Task: estimate the ML-r2SCAN+U+rVV10 result for Ti3SeBr7 (space group P3) (at 300 K).
Answer: κ_lat without phonon-isotope scattering 2.14 W/m-K

Task: estimate the ML-r2SCAN+rVV10 result for SrAl2O4 (space group Cccm) (at 300 K).
Answer: κ_lat without phonon-isotope scattering 6.7 W/m-K